Machine-learning estimates, not calculations

When Bi_i migration in 4H-SiC (#186) (triply positive) is calculated with ML-predicted r2SCAN, the migration barrier is 3.24 eV.

We ran ML-predicted HSE06 on N_i migration in polar orthorhombic HfO2 (#29) (triply positive) and found that its migration barrier is 1 eV.

When Na migration by the vacancy mechanism in Al2O3 (R-3c) (corundum, on Al's site, paired with a vacancy of Al, charge -5) is calculated with ML-r2SCAN, the migration barrier is 2.57 eV.

We ran ML-predicted HSE06 on the Cr–As complex (Cr_i–As_Si) in diamond cubic Si and found that its binding energy for (As_Si–Cr_i)²⁺ formed from As_Si¹⁺ + Cr_i¹⁺ (> 0 is attractive) is -0.41 eV.

We ran estimated HSE06 on Ba on Al's site next to P on Al's site in wurtzite AlN (P63mc) (remark: shallow levels aren't counted) and found that its transition level ε(1−/3−) measured from the VBM is 5.36 eV.

When Ba on Zr's site next to Cl on O's site in monoclinic ZrO2 (P21/c) is calculated with surrogate HSE06, the binding energy for (Ba_Zr–Cl_O)²⁻ formed from Ba_Zr²⁻ + Cl_O⁰ (> 0 is attractive) is 0.89 eV.